Estimates for ideal, clean interfaces

Formula	Functional	Remark	W_sep [J/m^2]
FeSn(0001)/rhombohedral Al2O3(0001) stack	surrogate r2SCAN+rVV10	this method failed a lab check: work of separation	1.67
Sc3InN(110)/HfS2(0001) stack	surrogate r2SCAN+rVV10	this method failed a lab check: work of separation	1.65
YAg(110)/Rh(111) stack	surrogate r2SCAN+rVV10	-	3.92
Nb3Sn(110)/PtIn2(110) stack	surrogate r2SCAN+rVV10	-	3.25
fcc Co(111)/Ir3Ge7(110) stack	surrogate r2SCAN+rVV10	-	3.27
ZnCN2(110)/hexagonal GaN(10-10) stack	surrogate r2SCAN+rVV10	-	1.02
TiB(101)/tetragonal YSi2(001) stack	surrogate r2SCAN+rVV10	-	3.31
P4/nmm BiOF(001) on P-4m2 Si3Ge(110) [diamond structure (100)]	surrogate r2SCAN+rVV10	-	1
P-421c Pd4S(100) on I4/mmm KAgO(101)	surrogate r2SCAN+rVV10	this method failed a lab check: work of separation	1.17
CuMnAs(001)/ZnGa2S4(100) stack	surrogate r2SCAN+rVV10	this method failed a lab check: work of separation	1.4
CuGaO2(01-12)/KMnF3(100) stack	surrogate r2SCAN+rVV10	-	1.23
Os(0001)/monoclinic tungsten trioxide-structured WO3(−101) stack	surrogate r2SCAN+rVV10	this method failed a lab check: a work of adhesion's change between two substrates	0.92
AgMg(110) on Al2O3(01−12) (corundum structure)	surrogate r2SCAN+rVV10	this method failed a lab check: a work of adhesion's change between two substrates	1.19
Ir(001) on VSi-ended V3Si(001) (A15 structure)	surrogate r2SCAN+rVV10	this method has passed no lab check, and failed one on pairs that react	6.14
Fd-3m YNi2(111) on I4/mmm MoSi2(101)	surrogate r2SCAN+rVV10	-	3.73
Pd3Sn(100)/MnIr(101) stack	surrogate r2SCAN+rVV10	-	3.96
WN(0001)/CaSe(100) stack	surrogate r2SCAN+rVV10	this method failed a lab check: work of separation	1.25
PbSe(100)/hexagonal BN(0001) stack	surrogate r2SCAN+rVV10	-	0.34
Ru(0001)/AlGaAs2(001) [zincblende (100)] stack	surrogate r2SCAN+rVV10	this method failed a lab check: work of separation	2.36
F-43m BeTe(110) on P-4m2 AlInAs2(112) [zincblende (110)]	surrogate r2SCAN+rVV10	-	1.36
HoTl(110)/Gd2BiO2(103) stack	surrogate r2SCAN+rVV10	-	1.56
Nb3B2(100)/Cu2O(110) stack	surrogate r2SCAN+rVV10	this method failed a lab check: work of separation	3.68
SiC2N4(100)/CuGaO2(01-12) stack	surrogate r2SCAN+rVV10	-	0.94
TbZn(110)/ScGe2(010) stack	surrogate r2SCAN+rVV10	-	2.44